## tetragonal ZrAl₂Si(101) surface (I4/mmm)
ML-r²SCAN results
electron work function: 4.28 eV

## cubic La₃In₂As₃O₁₂ (Ia3̄d)
ML-r2SCAN, quasi-harmonic to first order results
direction-averaged linear expansion coefficient αL(300 K) computed with the r2SCAN functional: 7.8 10⁻⁶/K

## Ti₂In₅/AlN(101̄0) contact
ML-r2SCAN with HSE06 band edges results
remark: this method failed a lab check
φBn: 2.34 eV

## orthorhombic La₃Pd₄Ge₄(112) surface (Immm)
ML-r²SCAN results
electron work function: 3.57 eV

## amorphous La–Al–Si–O (22.6 at.% La, 15 at.% Al, 2 at.% Si and 60.4 at.% O)
an ML model of a learned potential results
volumetric mass density: 4.99 g/cc

## amorphous Y0.7Sc0.3O1.29N0.14 on Ga2AsP
ML-r2SCAN with hybrid band edges results
remark: a learned potential made the glass; this method failed a lab check
electron injection barrier: 1.34 eV

## rhombohedral Y₂ScInS₆ (R3)
ML-HSE06 results
high-frequency relative permittivity: 6.25

## Li5AgAs2 (C2/m)
ML-r²SCAN results
remark: without LO-TO splitting
highest optical phonon frequency at Γ: 414 1/cm